Surrogate-model predictions

Al(111) on N-ended MoN(11−20) (δ-MoN structure); surrogate r²SCAN+rVV10 (remark: this method has passed no lab check, and failed one on pairs that react); reversible work per unit area to separate the interface into two free surfaces: 2.02 J/m2
Pm-3m CsBr(110) on P21/c SrBiO3(011); surrogate r²SCAN+rVV10; work per unit area to separate the interface into two free surfaces: 0.38 J/m2
PdTe₂(0001) [P3̄m1] on top of Ru₂Si(001) [Pnma]; surrogate r²SCAN+rVV10; work per unit area to separate the interface into two free surfaces: 2.05 J/m2
Hf(0001) [P6₃/mmc] on top of Ti₂O₃(011̄2) [R3̄c]; surrogate r²SCAN+rVV10; work per unit area to separate the interface into two free surfaces: 2.72 J/m2
Pnma TlF3(010) on R-3m SrNiF6(11-20); surrogate r²SCAN+rVV10; work per unit area to separate the interface into two free surfaces: 0.19 J/m2
Th(111) [Fm3̄m] on top of PbSe(100) [Fm3̄m]; surrogate r²SCAN+rVV10 (remark: this method failed a lab check: work of separation); work per unit area to separate the interface into two free surfaces: 1.93 J/m2
Co₂Si(101) [Pnma] on top of InP(111)B [F4̄3m]; surrogate r²SCAN+rVV10 (remark: this method failed a lab check: work of separation); work per unit area to separate the interface into two free surfaces: 3.13 J/m2
RuB₂(110) [Pmmn] on top of HfRu(111) [Pm3̄m]; surrogate r²SCAN+rVV10; work per unit area to separate the interface into two free surfaces: 4.46 J/m2
Ti₅Te₄(110) [I4/m] on top of HoHg(110) [Pm3̄m]; surrogate r²SCAN+rVV10; work per unit area to separate the interface into two free surfaces: 1.38 J/m2
Pbam Ca2SnO4(010) on P3m1 CuScS2(11-20); surrogate r²SCAN+rVV10; work per unit area to separate the interface into two free surfaces: 1.5 J/m2
LaRh₂(111) [Fd3̄m] on top of Ag(100) [Fm3̄m]; surrogate r²SCAN+rVV10; work per unit area to separate the interface into two free surfaces: 2.1 J/m2
Ti₃SiC₂(0001) [P6₃/mmc] on top of MoS₂(0001) [P6₃/mmc]; surrogate r²SCAN+rVV10 (remark: this method failed a lab check: work of separation); work per unit area to separate the interface into two free surfaces: 3.01 J/m2